crystal; method; remark; elastic modulus [GPa]
non-crystalline Se0.59As0.37Ga0.04; ML-r2SCAN+rVV10; a learned potential made the glass; 16.3
amorphous Fe66Sn19Zr15; ML-r²SCAN; "a learned potential made the glass; the modulus is about 15% above a fully relaxed glass's"; 103
non-crystalline Ga0.59Se0.27Te0.14; ML-r2SCAN+rVV10; a learned potential made the glass; 52.2
amorphous Nb28Te55S17; ML-r2SCAN+rVV10; a learned potential made the glass; 29.6
non-crystalline In0.65N0.35 (2.250 g/cm3); ML-r2SCAN+rVV10; a learned potential made the glass; 76
non-crystalline Zr0.57Si0.28Sr0.15O1.85; ML-r2SCAN+rVV10; a learned potential made the glass; 98
a-Fe0.65Co0.16P0.12Ta0.07; ML-r²SCAN; "a learned potential made the glass; the modulus is about 15% above a fully relaxed glass's"; 153
a-Cu0.61Zr0.39; ML-r²SCAN; "a learned potential made the glass; the modulus is about 15% above a fully relaxed glass's"; 85
amorphous Si18As9Te63S10; ML-r2SCAN+rVV10; a learned potential made the glass; 16.7
non-crystalline Zn0.3Pb0.23Ga0.24In0.23O1.24; ML-r2SCAN+rVV10; a learned potential made the glass; 66
non-crystalline S0.4Ge0.33Sb0.15Ga0.12; ML-r2SCAN+rVV10; a learned potential made the glass; 42.9
non-crystalline hafnium zirconium oxynitride (Hf0.82Zr0.18O1.357N0.429); ML-r2SCAN+rVV10; a learned potential made the glass; 158
non-crystalline Sb0.62Se0.31Ge0.07; ML-r2SCAN+rVV10; a learned potential made the glass; 27.6
amorphous Ta50B46Si4; ML-r²SCAN; "a learned potential made the glass; the modulus is about 15% above a fully relaxed glass's"; 283
a-Nb0.95C0.05 (2.224 g/cm3); ML-r2SCAN+rVV10; a learned potential made the glass; 116
amorphous Si60Mg31Y9 oxynitride with 53% N; ML-r2SCAN+rVV10; a learned potential made the glass; 153